film of cubic CoAl2O4 (100) on tetragonal CuGaS2 (110); ML-r²SCAN+rVV10 (remark: this method failed a lab check); work of interfacial separation: 1.57 J/m²
a-Ta-Al-Zr-Hf-O (cation ratio Ta:Al:Zr:Hf = 37:31:18:14); ML-r²SCAN (remark: a learned potential made the glass); static dielectric constant ε_0: 16.1
V4Co7Ge4 (space group P-43m); ML-r²SCAN; bulk modulus: 216 GPa
BAs (space group Fm-3m), (100) surface; ML-BEEF-vdW, on RPBE's structures; BEEF-vdW-computed energy of adsorption for HCOO: -1.20 eV
Li4OI2 (100) (space group I4/mmm), from the bulk band edges; ML-r²SCAN; ionisation energy: 5.77 eV
ReI3 (space group P21/m), hydrogen interstitial defect; ML-HSE (remark: further charges may be stable); E(+/0) - E_VBM: 0.55 eV
Ti2Pd2In (110) (space group P42/mnm); ML-r²SCAN; surface energy γ: 1.68 J/m²
BN (space group F-43m), Cu on B's site; an ML model of the study of a defect (r²SCAN, against HSE06's band edges) (remark: further charges may be stable); defect formation energy (DFE) with E_F at the center of the band gap, under defect-favoring growth conditions: 6.66 eV
Ca3IrN (102) (space group Pnma); ML-r²SCAN; WF: 2.61 eV
interface between NiAl (110) and ZnWO4 (010); ML-r²SCAN+rVV10 (remark: this method failed a lab check); work of separation (WoS): 0.84 J/m²
orthorhombic NiSi (001) deposited on rhombohedral BaTiF6 (01-12); ML-r²SCAN+rVV10 with HSE06 band edges (remark: this method failed a lab check); n-SBH: 0.53 eV
Nb14Si7Ag5Se17 (space group P3); ML-r²SCAN; electron-phonon resistivity at 300 K: 112 uOhm cm
orthorhombic PbCl2 (100) deposited on cubic InSb (100); ML-r²SCAN+rVV10 with HSE06 band edges; valence band offset of the film with respect to the substrate: -3.00 eV
RhCuZn2 (space group P4/mmm); ML-r²SCAN; shear modulus: 71 GPa
Na2ZnGeO4 (space group Pc); ML-r²SCAN; total (electronic + ionic) dielectric constant: 5.98
ScZn8In4Ga3O20 (space group Pc); ML-r²SCAN; high-frequency dielectric constant: 4.16
YNiO2 (100) (space group P4/nmm); ML-r²SCAN; WF: 3.14 eV
InSi2GeBi2Sb5 (space group P4/mmm); ML-r²SCAN+rVV10; formation energy per atom: 0.15 eV atom⁻¹
monolayer Bi2Te3 on TiSe2; ML-r²SCAN+rVV10 with HSE06 band edges (remark: this method failed a lab check); n-SBH: 0.26 eV
NdHfSb (space group P4/nmm); ML-r²SCAN; bulk modulus: 83 GPa
amorphous Zn/Ge-doped SiO2 (14 cation % Zn and 7 cation % Ge); ML-r²SCAN+rVV10 (remark: a learned potential made the glass); energy of formation from the elements: -2.72 eV atom⁻¹
CrCo2MoO8 (space group P-1); ML-r²SCAN+U; m_h: 2.97 m₀
NaSmSe2 (0001) (space group R-3m), from the bulk band edges; ML-r²SCAN+rVV10 (remark: 4f levels left out); ionisation energy: 3.62 eV
TaCr2/Ge (111) Schottky junction; ML-r²SCAN; interfacial energy σ: 0.95 J/m²
beta-NaFeO2-type CdGeN2, interstitial germanium; ML-HSE (remark: further charges may be stable); E(+/0) - E_VBM: 2.21 eV
AgNiGaF6 (space group P42nm); ML-r²SCAN+U; estimated energy band gap: 2.45 eV
Zr9Mn5Co40Pt6 (space group P3m1); ML-r²SCAN; plasma energy: 2.32 eV
amorphous Bi-doped SiO2 (11 cation % Bi); ML-r²SCAN (remark: a learned potential made the glass); static dielectric constant ε_0: 4.80
Li7TaO6 (space group R3), interstitial lithium; ML-DD-RSH-CAM (remark: further charges may be stable); E(+/0) - E_VBM: 6.68 eV
3C-SiC with an a-Al0.8Si0.2O1.6 overlayer; ML-r²SCAN with hybrid band edges (remark: a learned potential made the glass; this method failed a lab check); electron tunneling barrier: 2.64 eV
amorphous Ge54Sc24Al16Ta6 oxide; ML-r²SCAN (remark: a learned potential made the glass); form. energy: -2.64 eV atom⁻¹
CeCu4Al (201) (space group Cmmm); ML-r²SCAN; WF: 3.55 eV